# Neural-network predictions (not simulated directly)

ML-r2SCAN with HSE06 band edges run on WLi4O5 (P-1), Mg_Li defect, in the growth regime where the defect forms most readily (remark: further charges may be stable) finished: formation energy (E_F = E_g/2) = -1.15 eV
an ML model of the study of a defect (r2SCAN, against HSE06's band edges) run on Ge3Ir2Te3 (R-3), H_i defect (remark: further charges may be stable) finished: defect formation energy at mid-gap under the most favorable growth conditions = 1.33 eV
an ML model of the study of a defect (r2SCAN+rVV10, against HSE06's band edges) run on Ga4In4Zn5S17 (I-4), Sb_S defect (remark: further charges may be stable) finished: defect formation energy at mid-gap under the most favorable growth conditions = 1.54 eV
ML-r2SCAN with HSE06 band edges run on InCa2AgS4 (I-42m), Ag_Ca defect, in the growth regime where the defect forms most readily (remark: further charges may be stable) finished: formation energy (E_F = E_g/2) = 0.21 eV
an ML model of the study of a defect (r2SCAN, against HSE06's band edges) run on NpLa2N4 (Pbam), Rb_i defect (remark: further charges may be stable) finished: defect formation energy at mid-gap under the most favorable growth conditions = 4.22 eV
ML-r2SCAN+rVV10 with HSE06 band edges run on Mg2BrCl3 (R-3m), O_Br defect, in the growth regime where the defect forms most readily (remark: further charges may be stable) finished: formation energy (E_F = E_g/2) = 1.52 eV
ML-r2SCAN+rVV10 with HSE06 band edges run on Al2MnF8 (Fm-3), V_F defect, in the growth regime where the defect forms most readily (remark: further charges may be stable) finished: formation energy (E_F = E_g/2) = 1.05 eV
ML-r2SCAN with HSE06 band edges run on LaSbO4 (P21/c), Cu on Sb's site, in the growth that favours it most (remark: further charges may be stable) finished: formation energy (E_F = E_g/2) = 2.14 eV
an ML model of the study of a defect (r2SCAN, against HSE06's band edges) run on GaIn2Cu3Se6 (C2), Fe_Cu defect (remark: further charges may be stable) finished: defect formation energy at mid-gap under the most favorable growth conditions = 0.18 eV
ML-r2SCAN with HSE06 band edges run on CaN2 (I4122), V_N defect, in the growth regime where the defect forms most readily (remark: further charges may be stable) finished: formation energy (E_F = E_g/2) = 0.52 eV
ML-r2SCAN with HSE06 band edges run on Sc3InS6 (R3), Li on In's site, in the growth that favours it most (remark: further charges may be stable) finished: formation energy (E_F = E_g/2) = 0.74 eV
ML-r2SCAN with HSE06 band edges run on BaGeSi3O9 (P-6c2), K_Ba defect, in the growth regime where the defect forms most readily (remark: further charges may be stable) finished: formation energy (E_F = E_g/2) = -0.08 eV